- GaAs0.625Sb0.375/In0.5Ga0.5As on In0.3125Al0.6875As(110): ML-HSE06+SOC (remark: this method failed a lab check) VBO (GaAs₀.₆₂₅Sb₀.₃₇₅ − In₀.₅Ga₀.₅As) 0.29 eV
- AuGaS₂ (Fdd2): ML-r2SCAN and r2SCAN+rVV10 static dielectric constant ε0 9.0
- BaHg₂In₂ (I4/mmm): ML-PBEsol+SOC room-temperature resistivity 24.3 μΩ cm
- RuSSe (P2₁3): ML-r2SCAN isotopically pure average lattice thermal conductivity at 300 K (r2SCAN, BTE) 24.4 W m⁻¹ K⁻¹
- Mo (110)–Ca-terminated CaSnO₃ (010) (orthorhombic perovskite type) interface: ML-r2SCAN+rVV10 (remark: this method failed a lab check) reversible work per unit area to separate the interface into two free surfaces 1.35 J/m²
- Sc₂AsSe (R-3m): ML-HSE06 estimated bandgap energy 0.00 eV
- film of Cu₁₅Si₄ (110) on SrCN₂ (01-12), fit 4: ML-r2SCAN+rVV10 (remark: this method failed a lab check) work per unit area to separate the interface into two free surfaces 0.96 J/m²
- Ce₃Mn₆Fe₂B₁₉ (0001) (R3m): ML-r2SCAN WF 3.61 eV
- pyrochlore thulium titanate, substitutional iridium on the titanium site (IrTi), growth conditions most conducive to defect formation: ML-r2SCAN with HSE06 band edges (remark: further charges may be stable) formation energy with the Fermi level at midgap 0.68 eV
- Ti₃O₄(SO₄)₂ (Cccm): ML-r2SCAN estimated bandgap energy 2.79 eV
- MgSr₂ (P6₃/mmc): ML-r2SCAN direction-averaged coefficient of linear thermal expansion (CLTE) at 300 K 20.4 10⁻⁶/K
- KWTe₂ (001) (P-1): ML-r2SCAN+rVV10 ionisation energy 1.66 eV
- LiHg₂GaTe₄ (I-4): ML-r2SCAN+rVV10 ΔHf -0.44 eV atom⁻¹
- Ba₃RhAs₂ (C2/m): ML-r2SCAN estimated bandgap energy 0.00 eV
- KFeAlH₆ (Imma): ML-r2SCAN shear modulus G 39.1 GPa
- Sc7V9In6BRh6 (P3m1): ML-r2SCAN intraband plasma frequency 1.25 eV
- indium monoselenide (InSe) (P6₃/mmc), substitutional nitrogen on the selenium site (NSe): an ML model of the study of a defect (r2SCAN+rVV10, against HSE06's band edges) (remark: further charges may be stable) energy of formation of the defect with the Fermi energy at the gap centre, in the growth limit that favours it 2.46 eV
- glassy (SiO₂)₀.₉₆₄(Y₂O₃)₀.₀₃₆: an ML model of a learned potential specific mass 2.35 g/cm3
- Ge5Si11 (P1), Sb on Ge's site: ML-r2SCAN with HSE06 band edges (remark: further charges may be stable) E(+/0) - E_VBM 1.03 eV
- Ga₅Sb₄I (105) (Immm): ML-r2SCAN+rVV10 WF 4.60 eV
- Pb (111)–TaN (11−20) (ε-TaN structure) interface: ML-r2SCAN+rVV10 (remark: this method failed a lab check) reversible work per unit area to separate the interface into two free surfaces 0.86 J/m²
- LaSi₅Ni₄Ge₄ (C2/m): ML-r2SCAN room-temperature resistivity 36.0 μΩ cm
- InSb₃S₆ (P2₁/m): ML-r2SCAN+rVV10 hole effective mass mh* 1.29 mₑ
- BeAlB₆ (110) (Cmce): ML-r2SCAN WF 4.46 eV